Calculated results with some random noise added

rutile TiO2 [P42/mnm], Ga on Ti's site next to Mg on Ti's site; approximate HSE06 (remark: sensitive to the host's soft mode; Ga_Ti–Mg_Ti(0) may not be converged); transition level above valence band (0/-3) 0.52 eV
monoclinic zirconia [P21/c, no. 14], Si_Zr–Cl_O; approximate HSE06 (remark: Cl_O–Si_Zr(+5) can rearrange into a lower defect; Cl_O–Si_Zr(+5) may not be converged; the host may rearrange around Cl_O–Si_Zr(+3); the host may rearrange around Cl_O–Si_Zr(+5)); transition level above valence band (+5/+3) -0.37 eV
β-Ga2O3 [C2/m], Al on Ga's site next to interstitial O; approximate HSE06; transition level above valence band (0/-2) 3.17 eV
wurtzite gallium nitride [P63mc, no. 186], V_N–P_N; approximate HSE06; transition level above valence band (+1/0) 2.99 eV
cubic yttrium oxide, Si_Y–Hf_Y; approximate HSE06; transition level above valence band (+2/0) 3.66 eV
wurtzite aluminum nitride, Hf_Al–B_Al; approximate HSE06; transition level above valence band (0/-1) 4.28 eV
disilicon dinitride oxide [Cmc21, no. 36], V_N–O_N; approximate HSE06 (remark: O_N–v_N(+4) can rearrange into a lower defect; O_N–v_N(+4) may not be converged; at or just beyond a band edge in HSE06); transition level above valence band (+4/+2) 0.25 eV
m-hafnium oxide, Mg_Hf; approximate HSE06 (remark: the host may rearrange around Mg_Hf(+2); the host may rearrange around Mg_Hf(+1)); transition level above valence band (+2/+1) -0.09 eV
cubic indium phosphide [F-43m, no. 216], Cd_In–Cd_In; approximate HSE06; transition level above valence band (-1/-2) 0.46 eV
4H-silicon carbide, V_Si–S_C; approximate HSE06 (remark: S_C–v_Si can rearrange into a lower defect); transition level above valence band (+1/0) 1.28 eV
α-alumina, V_O–C_Al; approximate HSE06 (remark: C_Al–v_O(+3) may not be converged; C_Al–v_O can rearrange into a lower defect); transition level above valence band (+3/+1) 3.23 eV
alpha-quartz silica, N_O–Mg_Si; approximate HSE06 (remark: Mg_Si–N_O can rearrange into a lower defect); transition level above valence band (0/-1) 3.79 eV
cubic BAs [F-43m], C on As's site next to a vacancy of B; approximate HSE06; transition level above valence band (-2/-3) 1.5 eV
carbon [Fd-3m, no. 227], O_C–O_C; approximate HSE06; transition level above valence band (+2/+1) 1.75 eV
h-boron nitride, V_N–B_N; approximate HSE06 (remark: B_N–v_N(-1) has rearranged away from the named sites); transition level above valence band (0/-1) 3.37 eV
rhombohedral LaAlO3 [R-3c], Hf on Al's site next to a vacancy of La; approximate HSE06; transition level above valence band (-1/-2) 0.54 eV